Properties predicted by machine learning for real and hypothetical materials (not first-principles results)

Cu2NbWB4 in Amm2 by ML-DFT-r2SCAN -> density 9.6 g/cm³
trigonal Na$_{6}$Co$_{5}$Ge in P-3m1 by ML-DFT-r2SCAN -> density 3.26 g/cm³
monoclinic V$_{7}$Ge$_{2}$O$_{14}$ in P2$_{1}$ by ML-DFT-r2SCAN -> density 5.02 g/cm³
tetragonal Ba$_{8}$Cd$_{14}$Ag$_{22}$S$_{9}$ in P-4m2 by ML-DFT-r2SCAN -> density 7.16 g/cm³